| formula | symmetry | theory | result |
|---|---|---|---|
| AgMg$_6$CrO$_8$ | Fm-3m | ML-HSE06 | highest magnetic moment on any atom 2.51 μB |
| In$_2$Ge$_2$TeSe | R3m | ML-r²SCAN | E$_g$ (r2SCAN, no SOC) 0.31 eV |
| TiFe$_2$Si$_3$ | Pmn2$_1$ | ML-r2SCAN+rVV10 | magnitude of the spin polarization at the Fermi level 0.2 % |
| LaFeTiN | P4/nmm | ML-r²SCAN | reflection dip wavelength λ$_{dip}$ 490 nm |
| Gd$_5$Mg$_2$O$_{12}$ | C2/m | ML-r²SCAN | total density of states (TDOS) at E$_F$ 0.346 per eV per atom |
| Ti$_2$CoAl$_3$ | P6$_3$/mmc | ML-r²SCAN | elastic stiffness C33 273 GPa |
| P6$_3$/mmc Cr$_2$AlC(0001) on Pnnm InS(101) | - | ML-r2SCAN+rVV10 | interface dipole potential 0.24 eV |
| W24S47I | P1 | ML-r²SCAN | average volume per atom 19.7 Å³ per atom |